Machine-learning estimates, not calculations

When P2_1/c NdSe2(100) covered by R-3m KSmS2(10-14) is calculated with surrogate r2SCAN+rVV10, the work per unit area to separate the interface into two free surfaces is 0.96 J m-2.
When I-4 ZnAl2Se4(100) covered by Pm-3m TmTl(100) is calculated with surrogate r2SCAN+rVV10 (remark: this method failed a lab check: work of separation), the work per unit area to separate the interface into two free surfaces is 2.02 J m-2.